Surrogate-model predictions

At the surrogate r²SCAN+rVV10 level, Pm-3m ScAl3(100) grown on R-3m PdCoO2(0001) shows an ideal work of separation of 5.5 J m⁻².

At the surrogate r²SCAN+rVV10 level, Pm-3m HoTl(111) grown on P4/mbm Ta3B2(100) shows an ideal work of separation of 3.3 J m⁻².

According to surrogate r²SCAN+rVV10, Pt(001) on CaF2(110) (fluorite structure) (remark: this method failed a lab check: a work of adhesion's change between two substrates) has an ideal work of separation of 0.6 J m⁻².

At the surrogate r²SCAN+rVV10 level, I4/mcm Hf2Si(001) on Cmcm InI(010) (remark: this method failed a lab check: work of separation) shows an ideal work of separation of 1.8 J m⁻².

At the surrogate r²SCAN+rVV10 level, Pnma PtGe(011) grown on P6_3/mmc Ta2GaC(0001) shows an ideal work of separation of 3.6 J m⁻².

According to surrogate r²SCAN+rVV10, Cmcm ScGe(010) on P63/mcm Ti5Si3(10-11) has an ideal work of separation of 2.7 J m⁻².

According to surrogate r²SCAN+rVV10, Fm-3m LaSe(100) grown on P4/nmm BaHCl(001) (remark: this method failed a lab check: work of separation) has an ideal work of separation of 0.8 J m⁻².

According to surrogate r²SCAN+rVV10, Pm-3m HoMg(100) on Fd-3m C(100) (remark: this method failed a lab check: work of separation) has an ideal work of separation of 4.9 J m⁻².

According to surrogate r²SCAN+rVV10, P-6m2 WC(10-10) grown on Pnnm CaCl2(110) (remark: this method failed a lab check: work of separation) has an ideal work of separation of 0.3 J m⁻².

At the surrogate r²SCAN+rVV10 level, P6_3/mmc Nb2AlC(0001) grown on Pm-3m YbPd(111) shows an ideal work of separation of 3.6 J m⁻².

According to surrogate r²SCAN+rVV10, Pm-3m MgAg(100) grown on Fm-3m ThP(100) has an ideal work of separation of 1.4 J m⁻².

At the surrogate r²SCAN+rVV10 level, I4_1/a ZrGeO4(112) grown on P4_2/nmc HfO2(101) shows an ideal work of separation of 3.1 J m⁻².

At the surrogate r²SCAN+rVV10 level, a film of Be(0001) on RuO2(101) (rutile type) (remark: this method has passed no lab check, and failed one on pairs that react) shows an ideal work of separation of 4.1 J m⁻².

At the surrogate r²SCAN+rVV10 level, I-4 ZnIn2Se4(100) on F-43m InP(100) shows an ideal work of separation of 1.8 J m⁻².

According to surrogate r²SCAN+rVV10, Pa-3 ZnSe2(110) on Fd-3m ZnRh2O4(110) has an ideal work of separation of 2.2 J m⁻².

According to surrogate r²SCAN+rVV10, P2_1/c Ba3As14(010) grown on Pm-3m TlBr(110) has an ideal work of separation of 0.4 J m⁻².

At the surrogate r²SCAN+rVV10 level, a film of Ru(0001) on VC(110) (rock salt type) (remark: this method has passed no lab check, and failed one on pairs that react) shows an ideal work of separation of 5.3 J m⁻².

According to surrogate r²SCAN+rVV10, P6_3/mmc Mg(10-10) grown on Pmn2_1 Cu2CdSiS4(010) (remark: this method failed a lab check: work of separation) has an ideal work of separation of 0.7 J m⁻².

At the surrogate r²SCAN+rVV10 level, Im-3m Fe(100) grown on Pmn2_1 Te2SO7(010) (remark: this method failed a lab check: work of separation) shows an ideal work of separation of 0.5 J m⁻².

At the surrogate r²SCAN+rVV10 level, Fm-3m Au(111) grown on Pm-3m TmIn3(111) shows an ideal work of separation of 2.2 J m⁻².

According to surrogate r²SCAN+rVV10, Pm-3m CoAl(110) on I41/amd Mo2N(100) has an ideal work of separation of 3.5 J m⁻².

At the surrogate r²SCAN+rVV10 level, I4/mmm Ba4Sb2O(001) on P21/m ZrSe3(001) shows an ideal work of separation of 0.7 J m⁻².

At the surrogate r²SCAN+rVV10 level, a film of Ca(111) on MoN(0001) (δ-MoN type) (remark: this method has passed no lab check, and failed one on pairs that react) shows an ideal work of separation of 3.5 J m⁻².

At the surrogate r²SCAN+rVV10 level, a film of Li(110) on Si-terminated Ti3SiC2(0001) (312 MAX type) (remark: this method has passed no lab check, and failed one on pairs that react) shows an ideal work of separation of 2.4 J m⁻².

According to surrogate r²SCAN+rVV10, R-3c InF3(10-14) grown on I-43d Sc4C3(100) has an ideal work of separation of 3.3 J m⁻².

According to surrogate r²SCAN+rVV10, Fm-3m Ag(111) grown on Pm-3m YbHg(111) has an ideal work of separation of 1.9 J m⁻².

At the surrogate r²SCAN+rVV10 level, Fm-3m Rh(111) grown on Pbcn Mo2C(101) shows an ideal work of separation of 4.6 J m⁻².

At the surrogate r²SCAN+rVV10 level, P63/mcm Y5Si3(0001) on P63/mmc Be(0001) shows an ideal work of separation of 2.1 J m⁻².

According to surrogate r²SCAN+rVV10, P4_2/mnm RuIn3(001) grown on P6_3mc CdS(11-20) has an ideal work of separation of 1.4 J m⁻².

According to surrogate r²SCAN+rVV10, P-6m2 WC(10-10) grown on P6_3/m Si3N4(10-10) (remark: this method failed a lab check: work of separation) has an ideal work of separation of 2.6 J m⁻².

According to surrogate r²SCAN+rVV10, P4/mmm TiAl(110) grown on Pnma CsPbBr3(010) (remark: this method failed a lab check: work of separation) has an ideal work of separation of 1 J m⁻².

At the surrogate r²SCAN+rVV10 level, P4/mbm Ta3B2(110) grown on P2_1/c LaTaO4(100) (remark: this method failed a lab check: work of separation) shows an ideal work of separation of 1.8 J m⁻².